{"compound": "diamond(100) contacted by TiB", "method": "ML-DFT-r2SCAN", "specific interface energy γ_i [J m-2]": 3.44}